Crystal	Method	Remark	Hole barrier from the first layer into the second [eV]
Si₁₋ₓGeₓ (x = 0.96875)/Si₁₋ₓGeₓ (x = 0.875) heterostructure (substrate: Si₀.₀₆₂₅Ge₀.₉₃₇₅(001))	ML-HSE06 with spin–orbit coupling	this method failed a lab check	0.07
AlₓGa₁₋ₓSb (x = 0.125)/In₀.₁₈₇₅Al₀.₈₁₂₅As₀.₁₂₅Sb₀.₈₇₅ heterostructure (substrate: GaSb(110))	ML-HSE06 with spin–orbit coupling	this method failed a lab check	0.32
In₀.₀₆₂₅Al₀.₉₃₇₅As₀.₅P₀.₅/In₀.₅₆₂₅Al₀.₄₃₇₅As₀.₇₅P₀.₂₅ heterostructure (substrate: Si(001))	ML-HSE06 with spin–orbit coupling	this method failed a lab check	-0.59
Ge/GaAs₁₋ₓPₓ (x = 0.125) heterostructure (substrate: InP(001))	ML-HSE06 with spin–orbit coupling	this method failed a lab check	0.50
InₓGa₁₋ₓAs (x = 0.25)/InₓAl₁₋ₓAs (x = 0.25) heterostructure (substrate: InP(001))	ML-HSE06 with spin–orbit coupling	this method failed a lab check	0.42
InAs/Zn0.5625Mg0.4375Te on GaSb(001)	ML-HSE06 with spin–orbit coupling	this method failed a lab check	0.34
GaSb/InAs₁₋ₓPₓ (x = 0.5625) heterostructure (substrate: In₀.₈₇₅Al₀.₁₂₅As(001))	ML-HSE06 with spin–orbit coupling	this method failed a lab check	0.84
In0.625Al0.375P/AlAs0.75Sb0.25 on In0.125Al0.875As(001)	ML-HSE06 with spin–orbit coupling	this method failed a lab check	-0.55
InₓGa₁₋ₓP (x = 0.3125)/AlₓGa₁₋ₓAs (x = 0.0625) heterostructure (substrate: Ge(001))	ML-HSE06 with spin–orbit coupling	this method failed a lab check	-0.35
InP/ZnₓMg₁₋ₓSe (x = 0.375) heterostructure (substrate: InP(001))	ML-HSE06 with spin–orbit coupling	this method failed a lab check	0.93
In0.75Al0.25As/AlP on In0.375Ga0.625Sb(001)	ML-HSE06 with spin–orbit coupling	this method failed a lab check	0.23
Hg₀.₁₂₅Zn₀.₆₈₇₅Cd₀.₁₈₇₅S₀.₃₁₂₅Se₀.₆₈₇₅/CdₓMg₁₋ₓS (x = 0.8125) heterostructure (substrate: GaAs(110))	ML-HSE06 with spin–orbit coupling	this method failed a lab check	0.65